Estimates from a network trained on simulations for known or invented materials (not simulated directly):

- amorphous Zr0.5Si0.32Sr0.12Hf0.06O1.102N0.519: ML-r²SCAN+rVV10 (remark: a learned potential made the glass) formation energy per atom -2.75 eV per atom
- amorphous Nb54Hf46: ML-r²SCAN (remark: a learned potential made the glass) formation energy per atom 0.13 eV per atom
- amorphous As14Ga28Al5S53: ML-r²SCAN+rVV10 (remark: a learned potential made the glass) formation energy per atom -0.58 eV per atom
- amorphous C67N16Si17 at 3.070 g/cm³: ML-r²SCAN+rVV10 (remark: a learned potential made the glass) formation energy per atom 0.25 eV per atom
- amorphous Si14Se35Te51: ML-r²SCAN+rVV10 (remark: a learned potential made the glass) formation energy per atom -0.06 eV per atom
- amorphous (SnO2)0.895(Al2O3)0.105: ML-r²SCAN+rVV10 (remark: a learned potential made the glass) formation energy per atom -1.97 eV per atom
- amorphous Ga46Co27Au13Si14: ML-r²SCAN (remark: a learned potential made the glass) formation energy per atom -0.06 eV per atom
- amorphous (SiO2)0.744(Al2O3)0.22(CaO)0.037: ML-r²SCAN+rVV10 (remark: a learned potential made the glass) formation energy per atom -3.04 eV per atom
- amorphous Cu50Ti32Si13Nb5: ML-r²SCAN (remark: a learned potential made the glass) formation energy per atom -0.14 eV per atom
- amorphous (TiO2)0.8(HfO2)0.2: ML-r²SCAN+rVV10 (remark: a learned potential made the glass) formation energy per atom -3.39 eV per atom
- amorphous Sb49Ga28Sn23 oxide: ML-r²SCAN+rVV10 (remark: a learned potential made the glass) formation energy per atom -1.68 eV per atom
- amorphous Si63H37 (at.%, mass density 2.170 g cm⁻³): ML-r²SCAN+rVV10 (remark: a learned potential made the glass) formation energy per atom 0.23 eV per atom
- amorphous Ca49Ti34Mo7W10: ML-r²SCAN (remark: a learned potential made the glass) formation energy per atom 0.29 eV per atom
- amorphous W54B37Ti9: ML-r²SCAN (remark: a learned potential made the glass) formation energy per atom -0.04 eV per atom
- amorphous La52As48: ML-r²SCAN+rVV10 (remark: a learned potential made the glass) formation energy per atom -1.34 eV per atom
- amorphous Te56Al34Zn10 oxide: ML-r²SCAN+rVV10 (remark: a learned potential made the glass) formation energy per atom -1.78 eV per atom
- amorphous Si0.5Y0.26Ba0.24O0.668N0.642: ML-r²SCAN+rVV10 (remark: a learned potential made the glass) formation energy per atom -2.36 eV per atom
- amorphous Al91N9 (mass density 2.368 g cm⁻³): ML-r²SCAN+rVV10 (remark: a learned potential made the glass) formation energy per atom -0.03 eV per atom
- amorphous Ga38B35N27 (mass density 2.711 g cm⁻³): ML-r²SCAN+rVV10 (remark: a learned potential made the glass) formation energy per atom -0.28 eV per atom
- amorphous Ti0.46La0.42Ta0.12O1.85: ML-r²SCAN+rVV10 (remark: a learned potential made the glass) formation energy per atom -3.54 eV per atom
- amorphous (La2O3)0.316(SiO2)0.355(BaO)0.171(HfO2)0.158: ML-r²SCAN+rVV10 (remark: a learned potential made the glass) formation energy per atom -3.53 eV per atom
- amorphous (Ta2O5)0.6(TiO2)0.208(SiO2)0.192: ML-r²SCAN+rVV10 (remark: a learned potential made the glass) formation energy per atom -3.05 eV per atom
- amorphous Hf23Sb9Te41Se27: ML-r²SCAN+rVV10 (remark: a learned potential made the glass) formation energy per atom -0.65 eV per atom
- amorphous (Ta2O5)0.227(ZrO2)0.38(HfO2)0.27(SiO2)0.123: ML-r²SCAN+rVV10 (remark: a learned potential made the glass) formation energy per atom -3.35 eV per atom